{"compound": "Sn2NiRuZr2", "space_group": "I-42d", "method": "ML-DFT-r2SCAN", "static permittivity": 28.1}
{"compound": "SrZrSiO5", "space_group": "P-1", "method": "ML-DFT-r2SCAN", "static permittivity": 16.4}
{"compound": "SrMg24Zn7S32", "space_group": "P-43m", "method": "ML-r²SCAN and HSE06", "static permittivity": 6.9}
{"compound": "CoFe4ZnF12", "space_group": "P42/mnm", "method": "ML-r²SCAN+U and HSE06", "static permittivity": 6.8}
{"compound": "Al2SiGeAs4", "space_group": "R-3", "method": "ML-HSEsol", "static permittivity": 10.7}
{"compound": "CoCe2Se4", "space_group": "Pc", "method": "ML-DFT-r2SCAN", "static permittivity": 26.1}
{"compound": "PbAl2Sb2P6O24", "space_group": "R-3", "method": "ML-r²SCAN+U and HSE06", "static permittivity": 9.6}
{"compound": "Ba35CuO36", "space_group": "P3m1", "method": "ML-r²SCAN0", "static permittivity": 21.7}
{"compound": "TiZrS6", "space_group": "Pm", "method": "ML-r²SCAN and r²SCAN+rVV10", "static permittivity": 12.1}
{"compound": "Ca3FeO4Cl", "space_group": "I4/mcm", "method": "ML-r²SCAN+U and HSE06", "static permittivity": 18.1}
{"compound": "Lu3Zn3Pb3N3O8", "space_group": "P1", "method": "ML-r²SCANh", "static permittivity": 20.0}
{"compound": "NaSnNbO5", "space_group": "Cmc21", "method": "ML-DFT-r2SCAN", "static permittivity": 19.0}
{"compound": "YNaP2S6", "space_group": "P-1", "method": "ML-r²SCAN and r²SCAN+rVV10", "static permittivity": 9.9}
{"compound": "NbBaF7", "space_group": "P21/m", "method": "ML-DFT-r2SCAN", "static permittivity": 10.2}
{"compound": "SnMnCr2O6", "space_group": "R3", "method": "ML-r²SCAN, with HSE06's ε∞", "static permittivity": 12.0}
{"compound": "Au2CdF8", "space_group": "I422", "method": "ML-DFT-r2SCAN", "static permittivity": 4.98}
{"compound": "CdSbSiP", "space_group": "Cc", "method": "ML-r²SCAN+rVV10", "static permittivity": 14.2}
{"compound": "Mn3Cu6SiSn2Te12", "space_group": "P21", "method": "ML-r²SCAN and r²SCAN+rVV10", "static permittivity": 14.2}
{"compound": "YCl3 (yttrium trichloride)", "space_group": "R-3c", "method": "ML-r²SCANh", "static permittivity": 6.35}
{"compound": "VUNaO6", "space_group": "P21/c", "method": "ML-r²SCANh", "static permittivity": 9.3}
{"compound": "LaSr2F7", "space_group": "R3m", "method": "ML-r²SCAN and HSE06", "static permittivity": 11.2}
{"compound": "SrMgHgN2", "space_group": "P3m1", "method": "ML-DFT-r2SCAN", "static permittivity": 18.5}
{"compound": "In2Al3Li5Te10", "space_group": "I-4", "method": "ML-B3LYP", "static permittivity": 8.2}
{"compound": "Sr8O9", "space_group": "P41", "method": "ML-DFT-r2SCAN", "static permittivity": 16.6}